* scandium chromium sulfide (Sc3CrS6) (P2_1, No. 4), at 300 K: ML-r2SCAN+rVV10 lattice thermal conductivity κL 3.9 W/m-K
* Na3Co(PO4)2 (C2/c, No. 15): ML-r2SCAN+U Pugh's ratio B/G 1.83